A fitted model's guesses (not simulated directly).

[ML-r2SCAN+U] orthorhombic Y2Mo2O7 [Pnnm], Y/Mo site exchange, charge: 0: formation energy of a close antisite pair = 2.68 eV